Estimates for ideal, clean interfaces

Compound, Theory, Remark, Work of separation [J/m²]
film of Co2FeGa (111) on Pt2Ge3 (100), estimated r2SCAN+rVV10, -, 3.8
film of NbGe2 (10-10) on Ga2Se3 (010), estimated r2SCAN+rVV10, this method failed a lab check: work of separation, 1.44
film of Sn (101) on Ag (110), estimated r2SCAN+rVV10, -, 1.67
Pm-3m HoRh(110) on Pnma HfSi(001), estimated r2SCAN+rVV10, -, 2.93